Estimates from a network trained on simulations for materials that may not exist.

[ML-r²SCAN] LiHfBO4 (I-4), for T = 300 K: lattice thermal conductivity = 10.0 W/(m K)
[ML-r²SCAN] Pd7Bi2Te2 (P-1): reflectance (650 nm) = 57.8 %